Values estimated by a neural network for real and hypothetical materials:

N3SnTa4 [P63/mmc] by ML-hybrid DFT (HSE06) -> predicted band gap 0.00 eV
P63/mmc InSe(0001) on C2/m MgV2O6(001) by ML-r2SCAN+rVV10 with HSE06 band edges -> valence offset (film less substrate) 2.18 eV
O11Sm2Ti4 [C2/c] by ML-DFT (r2SCAN) -> hole mass 6.2 m_e
Ba(110) on SrMoO4(112) (scheelite structure) by ML-r2SCAN+rVV10 with HSE06 band edges -> electron barrier 0.38 eV
MgMnGe3O8 [P63mc] by ML-r2SCAN+U -> hole mass 14.0 m_e
Ti5N2 [C2/c], neutral N vacancy, N-rich by ML-DFT (r2SCAN) -> formation energy 4.45 eV
Cu(111)–Hf-terminated orthorhombic perovskite-structured SrHfO3(101) interface by ML-r2SCAN+rVV10 with HSE06 band edges -> electron barrier 2.67 eV
In0.25Al0.3125Ga0.4375N/Ga0.6875Al0.3125N heterostructure grown on GaN(10−10) by ML-HSE06 + spin-orbit coupling (remark: this method failed a lab check) -> electron barrier from the first layer into the second 0.59 eV
In0.4375Ga0.5625As0.625P0.375/Cd0.125Mg0.875Se on GaAs(001) by ML-HSE06 + spin-orbit coupling (remark: this method failed a lab check) -> electron barrier from the first layer into the second 0.43 eV
BaS14Sc2SrTi [P-1], (001)-oriented surface by ML-r2SCAN+rVV10 -> ionization potential 5.15 eV
Mg2Ge9S20 [I-42m], (100) surface by ML-DFT (r2SCAN) -> ionization potential 6.24 eV
O-doped Ag at 850 K by ML-DFT (r2SCAN) -> free energy of segregation to grain boundaries -0.32 eV